At the ML-DFT-r2SCAN level, SrZn2N2 (P-3m1) shows an electronic permittivity of 7.34. According to ML-DFT-r2SCAN, a-TiO2–B2O3 (74.2 mol% TiO2, 25.8 mol% B2O3) (remark: a learned potential made the glass) has a static dielectric constant of 15.4. At the ML-DFT-r2SCAN level, Rh2Ag3Au (P-3m1) shows an energy of formation of 0.08 eV per atom. At the ML-r2SCAN+rVV10 with HSE06 band edges level, P63/mmc WS2(0001) on I41/a ZrGeO4(001) shows a valence offset (film less substrate) of 3.40 eV. At the ML-HSE06 + spin-orbit coupling level, an In0.0625Ga0.9375As0.6875Sb0.3125/In0.625Al0.375As0.9375P0.0625 heterostructure grown on GaAs(001) (remark: this method failed a lab check) shows a hole barrier from the first layer into the second of 0.51 eV. At the ML-DFT-r2SCAN level, the (10-1) surface of SnSi (C2/m) shows a work function of 4.56 eV. At the ML-r2SCAN with HSE06 band edges level, a vacant Np site in YMgNpO6 (P-31c) (optimal growth conditions for forming the defect) (remark: further charges may be stable) shows a formation energy with Fermi level in mid gap of 7.13 eV. At the ML-DFT-PBEsol level, the AcTiBi2 (107) surface (I4/mmm) shows a work function of 3.58 eV. At the ML-r2SCAN+rVV10 level, Hf (0001) in contact with SrMoO3 (110) (remark: this method failed a lab check) shows a work of separation of 3.48 J/m². At the ML-r2SCAN+rVV10 level, a Zn (10-10) contact to single-layer phosphorene shows a unrelaxed work of separation of 0.51 J/m². At the ML-DFT-r2SCAN level, CoTcO3 (R32) shows a shear modulus of 79 GPa. At the ML-r2SCAN+rVV10 level, monolayer MoS2 on VN(100) shows a unrelaxed work of separation of 0.68 J/m². At the ML model of a learned potential level, a-Al2O3–SiO2–SrO (33.3 mol% Al2O3, 50.7 mol% SiO2, 16 mol% SrO) shows a density of 2.80 g/cm³. According to ML-DFT-r2SCAN, SrGe2F8 (I422) has an electronic permittivity of 2.22. At the ML model of a learned potential level, a-Si0.6Ta0.28La0.12O1.44N0.43 shows a density of 4.57 g/cm³. According to ML-DFT-r2SCAN, Li6Sc2Ti3CrMo12N9 (R3) has a bulk modulus of 201 GPa. According to ML-r2SCAN+rVV10, Ba4AsSe2 (I41/amd) has a plasma frequency of 1.15 eV. According to ML-HSE06 on a learned potential's paths, interstitial Li diffusion in Li2SbNbO6 (R3) (ion charge: 1, path: the easiest) has a migration barrier of 0.83 eV. According to ML-r2SCAN+U, Fe3(Zr2O7)2 (Cmc21) has a hole mass of 7.5 m_e. According to ML-r2SCAN on a learned potential's paths, N diffusion via vacancies in Hf2Zr2N3 (C2/m) (path: the easiest) has a migration barrier of 3.09 eV. At the ML-HSE06 + spin-orbit coupling level, an InAs/Zn0.3125Mg0.6875Se0.1875Te0.8125 heterostructure grown on InP(001) (remark: this method failed a lab check) shows an electron barrier from the first layer into the second of 1.43 eV. At the ML-DFT-r2SCAN level, a-SiO2 covered by AuTc (remark: a learned potential made the glass; this method failed a lab check) shows an effective work function of 4.54 eV. At the ML-r2SCAN with hybrid band edges level, the interface between a-Mg0.6Zn0.4O and GaN (remark: a learned potential made the glass; this method failed a lab check) shows an electron barrier of 0.07 eV. According to ML-r2SCAN+rVV10, Zr3Sn2S8 (C2/m) (remark: without LO-TO splitting) has a top optical phonon of 332 cm⁻¹. According to ML-DFT-r2SCAN, the Ru2MoMn2FeGe4 (102) surface (P-4m2) has a surface energy of 1.49 J/m². At the ML-r2SCAN+rVV10 with HSE06 band edges level, Ca on Sr's site in Sr2GeSe4 (Ama2) (in the growth that favours it most) (remark: further charges may be stable) shows a formation energy with Fermi level in mid gap of 0.06 eV. According to ML-r2SCAN+rVV10 with HSE06 band edges, Re(0001) on C(110) (diamond structure) has an electron barrier of 4.21 eV. According to ML-DFT-r2SCAN, a-Si0.51Mg0.41Y0.08O1.02N0.36 (remark: a learned potential made the glass) has a formation energy of -2.48 eV/atom. At the ML-DFT-r2SCAN level, Nb12In2SiN14 (P-3m1) shows an energy of formation of -1.08 eV per atom. According to ML-HSE06 + spin-orbit coupling, Cd0.4375Mg0.5625S0.5Se0.5/In0.875Al0.125P on GaSb(001) (remark: this method failed a lab check) has a hole barrier from the first layer into the second of -1.06 eV. At the ML-DFT-r2SCAN level, the Ra10Na2Ga5Ag3O20 (110) surface (Pmn21) shows an ionization potential of 3.45 eV. According to ML-DFT-r2SCAN, YTaIr2Sb2 (Pmm2) has a mean lattice thermal conductivity with one isotope of each element at 300 K by the Boltzmann equation in r2SCAN of 9.6 W/(m K).